| compound | space group | case | functional | result |
|---|---|---|---|---|
| Ba10Se(PSe4)6 | P-6 | (10-10) surface | ML-r2SCAN | surface energy 0.32 J/m2 |
| ThOs4As12 | Im-3 | - | ML-r2SCAN | electronic permittivity 22.5 |
| Hf2Te3 | R-3 | Te and Hf on each other's sites, charge: 0 | ML-r2SCAN+rVV10 | energy to exchange two nearby atoms 5.62 eV |
| monoclinic As20Ba7Re12Y | #8 | - | ML-r2SCAN | energy of formation -0.63 eV/atom |